a-SiO$_{2}$/a-HfO$_{2}$ heterostructure with a ternary oxide interlayer of 75 cation% Pb and 25 cation% La
functional: ML-r2SCAN meta-GGA
remark: a learned potential made the glass; this method failed a lab check; the HfO2 is largely crystalline
ΔVt: -0.849 V

a-SiO$_{2}$/a-HfO$_{2}$ heterostructure with a ternary oxide interlayer of 75 cation% Ti and 25 cation% V
functional: ML-r2SCAN meta-GGA
remark: a learned potential made the glass; this method failed a lab check; the HfO2 is largely crystalline
ΔVt: -0.172 V

a-SiO$_{2}$/a-HfO$_{2}$ heterostructure with a ternary oxide interlayer of 50 cation% Eu and 50 cation% Y
functional: ML-r2SCAN meta-GGA
remark: a learned potential made the glass; this method failed a lab check; the HfO2 is largely crystalline
ΔVt: -0.417 V

a-SiO$_{2}$/BO_x/a-HfO$_{2}$ (10.9×10¹⁴ B atoms/cm² in the interlayer)
functional: ML-r2SCAN meta-GGA
remark: a learned potential made the glass; this method failed a lab check; the HfO2 is largely crystalline
ΔVt: -0.140 V

amorphous SiO2/HfO2 with an oxide layer of 75% Lu and 25% Ta
functional: ML-r2SCAN meta-GGA
remark: a learned potential made the glass; this method failed a lab check; the HfO2 is largely crystalline
ΔVt: -0.140 V

amorphous SiO2/HfO2 with an oxide layer of 50% Al and 50% Zr
functional: ML-r2SCAN meta-GGA
remark: a learned potential made the glass; this method failed a lab check; the HfO2 is largely crystalline
ΔVt: 0.038 V

a-SiO$_{2}$/a-HfO$_{2}$ heterostructure with a ternary oxide interlayer of 75 cation% Ra and 25 cation% Sr
functional: ML-r2SCAN meta-GGA
remark: a learned potential made the glass; this method failed a lab check; the HfO2 is largely crystalline
ΔVt: -1.187 V

amorphous SiO2/HfO2 with an oxide layer of 50% Tc and 50% Ta, at 3.6×10¹⁴ cations/cm²
functional: ML-r2SCAN meta-GGA
remark: a learned potential made the glass; this method failed a lab check; the HfO2 is largely crystalline
ΔVt: -0.250 V

a-SiO$_{2}$/a-HfO$_{2}$ heterostructure with a ternary oxide interlayer of 50 cation% Cs and 50 cation% Gd
functional: ML-r2SCAN meta-GGA
remark: a learned potential made the glass; this method failed a lab check; the HfO2 is largely crystalline
ΔVt: -1.185 V

amorphous SiO2/HfO2 with an oxide layer of 75% U and 25% Al
functional: ML-r2SCAN meta-GGA
remark: a learned potential made the glass; this method failed a lab check; the HfO2 is largely crystalline
ΔVt: -0.115 V

amorphous SiO2/HfO2 with an oxide layer of 75% Na and 25% Sr
functional: ML-r2SCAN meta-GGA
remark: a learned potential made the glass; this method failed a lab check; the HfO2 is largely crystalline
ΔVt: -1.528 V

a-SiO$_{2}$/a-HfO$_{2}$ heterostructure with a ternary oxide interlayer of 50 cation% Nb and 50 cation% Yb
functional: ML-r2SCAN meta-GGA
remark: a learned potential made the glass; this method failed a lab check; the HfO2 is largely crystalline
ΔVt: -0.084 V

a-SiO$_{2}$/a-HfO$_{2}$ heterostructure with a ternary oxide interlayer of 75 cation% Sc and 25 cation% Sr
functional: ML-r2SCAN meta-GGA
remark: a learned potential made the glass; this method failed a lab check; the HfO2 is largely crystalline
ΔVt: -0.453 V

a-SiO$_{2}$/a-HfO$_{2}$ heterostructure with a ternary oxide interlayer of 75 cation% Ag and 25 cation% Al
functional: ML-r2SCAN meta-GGA
remark: a learned potential made the glass; this method failed a lab check; the HfO2 is largely crystalline
ΔVt: -0.799 V

a-SiO$_{2}$/a-HfO$_{2}$ heterostructure with a ternary oxide interlayer of 75 cation% Sc and 25 cation% Ge
functional: ML-r2SCAN meta-GGA
remark: a learned potential made the glass; this method failed a lab check; the HfO2 is largely crystalline
ΔVt: -0.119 V

a-SiO$_{2}$/a-HfO$_{2}$ heterostructure with a ternary oxide interlayer of 75 cation% Ta and 25 cation% Cs
functional: ML-r2SCAN meta-GGA
remark: a learned potential made the glass; this method failed a lab check; the HfO2 is largely crystalline
ΔVt: -0.804 V

amorphous SiO2/HfO2 with an oxide layer of 75% Ge and 25% Ga
functional: ML-r2SCAN meta-GGA
remark: a learned potential made the glass; this method failed a lab check; the HfO2 is largely crystalline
ΔVt: -0.006 V

a-SiO$_{2}$/a-HfO$_{2}$ heterostructure with a ternary oxide interlayer of 75 cation% V and 25 cation% Ga
functional: ML-r2SCAN meta-GGA
remark: a learned potential made the glass; this method failed a lab check; the HfO2 is largely crystalline
ΔVt: -0.105 V

a-SiO$_{2}$/a-HfO$_{2}$ heterostructure with a ternary oxide interlayer of 75 cation% Nb and 25 cation% Ac
functional: ML-r2SCAN meta-GGA
remark: a learned potential made the glass; this method failed a lab check; the HfO2 is largely crystalline
ΔVt: -0.288 V

amorphous SiO2/HfO2 with an oxide layer of Gd, at 3.6×10¹⁴ cations/cm²
functional: ML-r2SCAN meta-GGA
remark: a learned potential made the glass; this method failed a lab check; the HfO2 is largely crystalline
ΔVt: -0.446 V

a-SiO$_{2}$/a-HfO$_{2}$ heterostructure with a ternary oxide interlayer of 75 cation% Mo and 25 cation% Pa
functional: ML-r2SCAN meta-GGA
remark: a learned potential made the glass; this method failed a lab check; the HfO2 is largely crystalline
ΔVt: -0.256 V

a-SiO$_{2}$/a-HfO$_{2}$ heterostructure with a ternary oxide interlayer of 75 cation% Ba and 25 cation% Yb
functional: ML-r2SCAN meta-GGA
remark: a learned potential made the glass; this method failed a lab check; the HfO2 is largely crystalline
ΔVt: -1.164 V

a-SiO$_{2}$/a-HfO$_{2}$ heterostructure with a ternary oxide interlayer of 75 cation% Ti and 25 cation% P
functional: ML-r2SCAN meta-GGA
remark: a learned potential made the glass; this method failed a lab check; the HfO2 is largely crystalline
ΔVt: -0.207 V

a-SiO$_{2}$/a-HfO$_{2}$ heterostructure with a ternary oxide interlayer of 75 cation% Pb and 25 cation% Nb
functional: ML-r2SCAN meta-GGA
remark: a learned potential made the glass; this method failed a lab check; the HfO2 is largely crystalline
ΔVt: -0.725 V